ML estimates for materials that may not exist (not calculations).

## YSbGe (space group Cmcm), (041)-oriented surface
ML-r2SCAN results
work function: 4.50 eV

## SrHfxTi1−xO3 (x = 0.5)/KxNa1−xNbO3 (x = 0.5) heterojunction (substrate: SrHf0.25Ge0.75O3(001))
an ML model of a dielectric-dependent hybrid + SOC results
remark: this method failed a lab check
hole barrier from the first layer into the second: -0.16 eV

## AgCu3F7 (space group C2/c)
ML-r2SCAN+U results
formation energy: -1.72 eV per atom

## Tl3NbO4 (space group Pmn2_1), N_O
an ML model of the study of a defect (r2SCAN, against HSE06's band edges) results
remark: further charges may be stable
defect's formation energy in mid-gap, under the growth that favours it: 2.99 eV

## Y2Hf3 (space group Cmcm)
ML-r2SCAN results
shear modulus: 38.3 GPa

## SiGeB2O7 (space group P2_1)
ML-r2SCAN results
predicted band gap: 5.40 eV

## Dy3Ge4Se7 (space group I4/m)
ML-r2SCAN results
remark: 4f levels left out
predicted band gap: 0.00 eV

## Nb2Al12Zn3Rh3Au4 (space group I41/amd), neutral Al vacancy, Al-rich
ML-r2SCAN results
formation energy: 1.54 eV

## Al2O2Se (space group C2/c), (11-1)-oriented surface, from the bulk band edges
ML-HSE06 results
ionization potential: 6.92 eV

## YSm2O4Br (space group P4/mmm)
ML-r2SCAN+rVV10 results
mean lattice thermal conductivity with one isotope of each element at 300 K by the Boltzmann equation in r2SCAN: 7.3 W/(m K)

## Rb2InGe2F9 (space group P-1)
ML-r2SCAN results
mean electron effective mass: 1.43 electron masses

## Al0.9375Ga0.0625As0.625Sb0.375/InxAl1−xP (x = 0.6875) heterojunction (substrate: GaSb(001))
ML-HSE06 + SOC results
remark: this method failed a lab check
electron barrier from the first layer into the second: -0.16 eV

## Pa2Mn6Co21Pd9 (space group Amm2), (100)-oriented surface
ML-r2SCAN results
work function: 4.31 eV

## a-La0.57Si0.21Zr0.11Ti0.11O1.715
ML-r2SCAN with HSE06's shift results
remark: a learned potential made the glass; this method failed a lab check
predicted Tauc gap: 4.84 eV

## AgBiTe2 (silver bismuth telluride) (space group R-3m), neutral V_Te, Te-rich
ML-r2SCAN+rVV10 results
formation energy: 1.60 eV

## K3NO4 (potassium orthonitrate) (space group Pnma)
ML-r2SCAN results
electronic permittivity by r2SCAN: 2.39

## Cs2LiP (space group P6_3/mmc), (0001)-oriented surface
ML-r2SCAN+rVV10 results
ionization potential: 1.52 eV

## SbBrF2 (space group P2_1)
ML-r2SCAN and HSE06 results
electronic permittivity: 3.19

## InBi contact to InGaP2(001)
ML-r2SCAN with HSE06 band edges results
remark: this method failed a lab check
electron barrier: 1.06 eV

## amorphous S51Hf29Sn20 oxide
ML-r2SCAN+rVV10 results
remark: a learned potential made the glass
Young's modulus: 64 GPa

## YAuAl4 (space group Cmcm), (110) surface
ML-r2SCAN results
work function: 3.81 eV

## Mg2Ga2O5 (space group Immm)
ML-r2SCAN results
formation energy: -2.46 eV per atom

## F-43m LiAlGe(110) covered by P6_3/mmc NbSe2(0001)
ML-r2SCAN+rVV10 with HSE06 band edges results
remark: this method failed a lab check
electron barrier: 0.19 eV

## InP/Al0.75Ga0.25As0.5Sb0.5 heterojunction (substrate: GaAs(001))
ML-HSE06 + SOC results
remark: this method failed a lab check
hole barrier from the first layer into the second: -0.63 eV

## Hf4AlN2 (space group Cmcm)
ML-r2SCAN results
predicted band gap: 0.00 eV

## P2_1/c CaTiSiO5(100) covered by P-62m Pt2Ge(10-10)
ML-r2SCAN+rVV10 with HSE06 band edges results
remark: this method failed a lab check
electron barrier: 0.83 eV

## amorphous Au36Ti25Si23Mg16 oxynitride with 40% N
an ML model of a learned potential results
density: 4.75 g/cm³

## a-La0.39Si0.34Mg0.27O1.535
ML-r2SCAN results
remark: a learned potential made the glass
formation energy: -3.29 eV/atom

## Rb2HgSnTe4 (space group I-42m), (001)-oriented surface
ML-r2SCAN results
adsorption energy of F by r2SCAN: 0.17 eV

## V2OF8 (space group C2/m)
ML-r2SCAN+rVV10 results
hole mass: 9.0 m_e

## ZrTiO4 (zirconium titanate) (space group I4_1/amd), Y_Zr
ML-PBE0 results
remark: further charges may be stable
transition level above valence band (0/-1): 0.76 eV

## amorphous Zn49Ge34W17 oxide
ML-r2SCAN results
remark: a learned potential made the glass
static dielectric constant: 10.7